crystal & space group & functional & plasma frequency [eV] \\
\hline
SrMg$_{2}$Ni$_{4}$Sn$_{2}$ & No. 194 & ML-DFT (r2SCAN) & 4.37 \\
YScTe & P4/nmm & ML-r2SCAN+rVV10 & 2.78 \\